{"compound": "Ca2Sm3Te4F2", "space_group": "P4/nmm", "method": "ML-r2SCAN+rVV10", "states at Fermi level [per eV per atom]": 0.297}
{"compound": "Hg2MoO4", "space_group": "C2/c", "system": "at 300 K", "method": "ML-r2SCAN+rVV10", "frequency below which heat is carried (50%) [cm-1]": 33.8}
{"compound": "KClO3", "space_group": "R3m, rhombohedral", "method": "ML-r²SCAN", "distance to the next valence band [eV]": 0.399}
{"compound": "Y7In", "space_group": "Fm-3m, cubic", "method": "ML-r²SCAN", "interband ε2 (1.5 eV)": 23.4}
{"compound": "Cs2LaAlS4", "space_group": "P2/m", "method": "ML-r2SCAN+SOC", "valence spin splitting coefficient α [eV Å]": 0.0000}
{"compound": "RaLi2GeO4", "space_group": "I222, orthorhombic", "method": "ML-DD-r2SCANH with spin-orbit coupling", "excess of the least direct gap over the band gap by DD-r2SCANH [eV]": 0.081}
{"compound": "La6Sc3Co8Si4Ag6", "space_group": "P1, triclinic", "method": "ML-r²SCAN", "volume [Å³/atom]": 19.5}
{"compound": "C10H18AuFCuBi4O4", "space_group": "C222_1, orthorhombic", "method": "ML-r2SCAN+rVV10", "distance to the next valence band of its spin [eV]": 0.071}